Estimates, from a fitted model

ML-estimated c-axis lattice constant [Å]:
Ba2IN (R-3m, rhombohedral) is 26.23
CoMg2Sr (P6_3/mmc, hexagonal) is 10.24
P63/mmc Co2SnN is 9.89
CaI6Tb (P4_2/m, tetragonal) is 11.97
BiMnO4Sb (I-42m, tetragonal) is 7.70
Ge2Nd2S (P4/mbm, tetragonal) is 7.12
CuGePr (P6_3/mmc, hexagonal) is 8.19
CaH8La2 (P4_2/m, tetragonal) is 7.52
CeCsH2O9S2 (P3_121, trigonal) is 10.24
C18Cs9Cu3N9O16Se3 (R-3, rhombohedral) is 12.02
O4RuSm (I4_1/amd, tetragonal) is 8.47
AgBiSnZr (P4/nmm, tetragonal) is 9.14
B5F21Y2 (P4_12_12, tetragonal) is 10.59
K2O8PrRbV2 (P-3m1, trigonal) is 7.54
R3c CdHg3Si6S6N6Cl2 is 9.93
Cs3Sb2Br7.44I1.56 (P-3m1, trigonal) is 9.74
CdGaHo3O7 (P6_3, hexagonal) is 7.23
C4CdCs2P4 (R-3c, rhombohedral) is 11.74
Ba2Cs (P6_3/mmc, hexagonal) is 13.24
Br2O2PdSr2 (I4/mmm, tetragonal) is 15.72
F5FePd (P4/n, tetragonal) is 6.18
P63/mmc SmFeSn is 6.98
P6/mmm CeAl5 is 5.63
P4/nmm SrSiP is 8.20